# Properties predicted by machine learning for known or invented materials

At the ML-r2SCAN+U level, the (10-1) surface plane of CoCr(AsO4)2 (space group P2_1/m) (from the bulk band edges) shows an ionization potential of 7.66 eV.
According to ML-DFT-r2SCAN, the (11-20) surface plane of Sc6SO12 (space group R-3) (from the bulk band edges) has an ionization potential of 5.08 eV.
According to ML-DFT-HSE06, the (032) surface plane of FeSO4·2H2O (space group Pccn) (from the bulk band edges) has an ionization potential of 6.13 eV.
According to ML-DFT-r2SCAN, the (111) surface plane of YScSiO5 (space group C2/c) (from the bulk band edges) has an ionization potential of 6.97 eV.